Estimates, from a fitted model

# ML-estimated average volume per atom [Å³ per atom]; ML-estimated heat of formation [eV atom⁻¹]
Na3YbS3O12 is 12.85 -2.18
TaAlP is 15.59 -0.71
Ca0.7La0.75Ti0.25Fe0.3O3 is 13.15 -3.25
Ag2HoO3Tl is 16.44 -1.63
CsCrC4Se3F9 is 18.01 -1.52
CsHoMgTe3 is 36.7 -1.41
CdCs2F2I2 is 32.1 -2.09
Sm2Ta2In is 24.3 -0.22
hexagonal Dy5Tl3 (P63/mcm, No. 193) is 27.9 -0.48
Rb2Sr2S3O12 is 15.27 -2.32
Lu2Cu3As4O16 is 12.94 -1.88
K2RuBr6 is 30.5 -1.16
Rh4C3 (R-3m) is 11.04 0.07
Tm3AlO is 20.0 -1.49
EuZnRh4 is 16.60 -0.39
LiHo(MoO4)2 is 12.91 -2.54